## NdSc9Zn5Ge2H2 (#164)
ML-r2SCAN results
bulk modulus: 79 GPa